Machine-learning estimates, not calculations

Calculations on P occupying one Ga site and one B atom in place of a host Ga atom on neighbouring sites in zinc-blende GaSb (F-43m) with ML-HSE06 (remark: shallow levels aren't counted) yield a ε(+2/0) above the valence band maximum of 0.38 eV.

With surrogate HSE06, we obtain for N on the O sublattice paired with Ba substituting for Zr at nearest-neighbour distance in monoclinic ZrO2 (remark: shallow levels aren't counted) a thermodynamic +5/+3 level above the valence band of 0.63 eV.

Calculations on the P_Hf-N_i pair in monoclinic HfO2 with ML-estimated HSE06 (remark: shallow levels aren't counted) yield a transition level above valence band (-2/-4) of 4.94 eV.

With ML-HSE06, we obtain for phosphorus on the germanium site beside substitutional sodium on the germanium sublattice in hexagonal GeO2 (remark: shallow levels aren't counted) a +2/+1 thermodynamic level (from VBM) of 0.79 eV.

Calculations on silver at a silicon site paired with an O_i interstitial in 4H-SiC with ML-predicted HSE06 (remark: shallow levels aren't counted) yield a -2/-3 charge-state transition energy above the VBM of 2.78 eV.

With ML-predicted HSE06, we obtain for the 1NN complex of Al at a site normally held by Zn with a single Br atom replacing S in zinc-blende ZnS (F-43m) (remark: shallow levels aren't counted) a transition level for +2/0 relative to the VBM of 2.44 eV.

With surrogate HSE06, we obtain for Cu on Zn's site next to interstitial Cu in wurtzite ZnO (remark: shallow levels aren't counted) a ε(+1/0) above the valence band maximum of 1.82 eV.

With surrogate HSE06, we obtain for a nearest-neighbor pair of Se replacing an O atom and F at an O site in rutile TiO2 (P42/mnm) (remark: shallow levels aren't counted) a transition level for +6/+5 relative to the VBM of 0.19 eV.

Calculations on La on the Si site paired with a H_i interstitial in Si2N2O (Cmc21) with estimated HSE06 (remark: shallow levels aren't counted) yield a +2/+1 thermodynamic level (from VBM) of 0.13 eV.

Calculations on a complex of an extra, interstitial C atom and a F interstitial in α-quartz SiO2 (P3221) with ML-HSE06 (remark: shallow levels aren't counted) yield a thermodynamic -1/-3 level above the valence band of 6.58 eV.

Calculations on a complex of substitutional S on the O site and one Ge atom in place of a host La atom at nearest-neighbour separation in hexagonal La2O3 with ML-HSE06 (remark: shallow levels aren't counted) yield a ε(+7/+5) referenced to the valence band edge of 0.9 eV.

With ML-HSE06, we obtain for iron at a gallium site paired with phosphorus at a gallium site in wurtzite GaN (P63mc) (remark: shallow levels aren't counted) a ε(+2/+1) referenced to the valence band edge of 1.64 eV.